Rough figures, taken from calculations and perturbed at random

| formula | system | method | result |
|---|---|---|---|
| 4H-SiC | single B atom replacing Si and an interstitial H atom side by side | approximate HSE06 | binding energy (positive if they attract) (B_Si(-1) + H_i(+1) → B_Si–H_i(0)) 2.32 eV |
| α-quartz SiO2 | C_O-C_O complex | approximate HSE06 | fixed-charge binding energy (q = 0) 4.69 eV |
| rock-salt MgO | one Na atom in place of a host Mg atom immediately neighbouring Na occupying one Mg site | approximate HSE06 | binding energy (positive if they attract) (Na_Mg(0) + Na_Mg(0) → Na_Mg–Na_Mg(0)) 0.21 eV |
| litharge-type SnO | In replacing a Sn atom next to substitutional Y on the Sn sublattice | approximate HSE06 | binding energy when E_F lies at mid-gap 0.72 eV |